Learned estimates of DFT results for known or invented materials (not first-principles results):

| formula | space group | system | method | remark | result |
|---|---|---|---|---|---|
| CrNaO10TaTi2 | P2, no. 3 | - | ML-r2SCAN meta-GGA | - | largest longitudinal e 1.72 C/m² |
| Ni5O12Pb2 | P42/ncm, no. 138 | - | ML-r²SCAN+U | - | Curie Weiss temperature -2 K |
| VNi2Sn8 | I-4m2 | - | ML-r2SCAN meta-GGA | - | rms Fermi velocity 4.33 ×10⁵ m/s |
| HO4SeY | P-1, no. 2 | - | ML-r2SCAN meta-GGA | - | predicted least direct gap 4.91 eV |
| Bi2DyIO4 | P4/mmm, no. 123 | N_O center, Δμ at the growth limit of lowest defect ΔH_f | ML-r²SCAN with HSE06 band edges | further charges may be stable | formation energy with Fermi level at valence band top (charge 0) 3.47 eV |
| Cs3F12Li3Sc2 | Ia-3d, no. 230 | - | ML-r²SCAN with spin–orbit coupling | - | r2SCAN gap with the coupling 7.47 eV |
| Na2O7Si3 | Pbcm, no. 57 | - | ML-HSE06 hybrid DFT | - | electronic polarisability 11.0 Å³ per formula unit |
| AcAsHLi | P3m1, no. 156 | - | ML-r²SCAN shifted to the HSE06 gap | - | onset of direct absorption at 10 per μm 2.69 eV |